Machine-learning estimates, not calculations

We ran estimated HSE06 hybrid DFT on the Ca_Hf–C_O pair in ferroelectric orthorhombic hafnium(IV) oxide (remark: shallow levels aren't counted) and found that its (−2/−3) thermodynamic transition level above the valence band edge is 3.75 eV.
When As on C's site next to interstitial Cr in C (Fd-3m) is calculated with estimated HSE06 hybrid DFT (remark: shallow levels aren't counted), the (+1/0) thermodynamic transition level above the valence band edge is 3.26 eV.
We ran estimated HSE06 hybrid DFT on As on Si's site next to Be on Si's site in α-quartz SiO2 (P3221) (remark: shallow levels aren't counted) and found that its (−1/−3) thermodynamic transition level above the valence band edge is 6.36 eV.
We ran ML-estimated HSE06 hybrid DFT on Ge on Al's site next to interstitial Cr in wurtzite AlN (P63mc) (remark: shallow levels aren't counted) and found that its (+3/+2) thermodynamic transition level above the valence band edge is 1.22 eV.
When the Ga_i–Y_Ga pair in alpha-gallium mononitride is calculated with ML-predicted HSE06 hybrid DFT (remark: shallow levels aren't counted), the (+1/−1) thermodynamic transition level above the valence band edge is 3.1 eV.
We ran ML-estimated HSE06 hybrid DFT on the Ga_As–Ba_Ga pair in zinc-blende gallium monoarsenide (F-43m, #216) (remark: shallow levels aren't counted) and found that its (+2/+1) thermodynamic transition level above the valence band edge is 0.07 eV.
When the Co_i–Ga_O pair in α-aluminum(III) oxide (R-3c, #167) is calculated with ML-predicted HSE06 hybrid DFT (remark: shallow levels aren't counted), the (+3/+2) thermodynamic transition level above the valence band edge is 2.52 eV.
When Ca on Mg's site next to interstitial Cu in MgO (Fm-3m) is calculated with ML-HSE06 hybrid DFT (remark: shallow levels aren't counted), the (+3/+2) thermodynamic transition level above the valence band edge is 0.34 eV.
We ran ML-predicted HSE06 hybrid DFT on the Ga_Zn–B_In pair in InGaZnO4 (indium gallium zinc oxide) (P2/m, #10) (an ordered alloy) (remark: shallow levels aren't counted) and found that its (+2/+1) thermodynamic transition level above the valence band edge is 0.04 eV.
We ran ML-predicted HSE06 hybrid DFT on the Ti_Hf–Mg_Zr pair in ordered Hf0.5Zr0.5O2 (Pc, #7) (an ordered alloy) (remark: shallow levels aren't counted) and found that its (+2/+1) thermodynamic transition level above the valence band edge is 0.41 eV.
When the Se_Si–Ge_Si pair in 4H-carborundum is calculated with estimated HSE06 hybrid DFT (remark: shallow levels aren't counted), the (+1/0) thermodynamic transition level above the valence band edge is 2.18 eV.
When the Cu_i–Be_i pair in hexagonal lanthanum sesquioxide is calculated with surrogate HSE06 hybrid DFT (remark: shallow levels aren't counted), the (+3/+1) thermodynamic transition level above the valence band edge is 3.78 eV.
When the S_Si–Ga_Si pair in zinc-blende Si0.5Ge0.5 (an ordered alloy) is calculated with estimated HSE06 hybrid DFT (remark: shallow levels aren't counted), the acceptor ionization energy (0/−1) is 0.99 eV.
When the Hf_Ga–Cu_Ga pair in zinc-blende gallium(III) antimonide is calculated with surrogate HSE06 hybrid DFT (remark: shallow levels aren't counted), the acceptor ionization energy (0/−1) is 0.05 eV.
When the N_i–Re_Zr pair in monoclinic zirconium(IV) oxide (P2_1/c, #14) is calculated with ML-estimated HSE06 hybrid DFT (remark: shallow levels aren't counted), the acceptor ionization energy (0/−1) is 3.56 eV.
When the Na_i–Ti_Mo pair in 2H-moly disulfide is calculated with ML-HSE06 hybrid DFT (remark: shallow levels aren't counted), the acceptor ionization energy (0/−1) is 0.23 eV.
When interstitial vanadium neighboring interstitial Cu in wurtzite beryllium monoxide is calculated with surrogate HSE06 hybrid DFT (remark: shallow levels aren't counted), the (+1/0) thermodynamic transition level above the valence band edge is 6.69 eV.
We ran surrogate HSE06 hybrid DFT on the Va_O–Ag_Y pair in cubic yttrium sesquioxide (Ia-3, #206) (remark: shallow levels aren't counted) and found that its (+2/+1) thermodynamic transition level above the valence band edge is 0.73 eV.
When the La_Si–As_Si pair in diamond cubic elemental silicon is calculated with ML-HSE06 hybrid DFT (remark: shallow levels aren't counted), the (+2/+1) thermodynamic transition level above the valence band edge is 0.18 eV.
We ran ML-HSE06 hybrid DFT on the S_N–Ag_Si pair in β-trisilicon tetranitride (P6_3/m, #176) (remark: shallow levels aren't counted) and found that its (+1/0) thermodynamic transition level above the valence band edge is 0.45 eV.
When the Fe_i–N_O pair in cuprite (red copper oxide) is calculated with estimated HSE06 hybrid DFT (remark: shallow levels aren't counted), the (+1/0) thermodynamic transition level above the valence band edge is 1.15 eV.
When Be on Ge's site next to Na on Ge's site in α-quartz GeO2 (P3121) is calculated with ML-estimated HSE06 hybrid DFT (remark: shallow levels aren't counted), the (−2/−3) thermodynamic transition level above the valence band edge is 3.73 eV.
When the As_Ca–Ag_Ca pair in fluorite calcium difluoride is calculated with ML-estimated HSE06 hybrid DFT (remark: shallow levels aren't counted), the (+3/+2) thermodynamic transition level above the valence band edge is 1.16 eV.
When the Co_i–Mo_In pair in c-diindium trioxide is calculated with ML-HSE06 hybrid DFT (remark: shallow levels aren't counted), the (+2/+1) thermodynamic transition level above the valence band edge is 2.4 eV.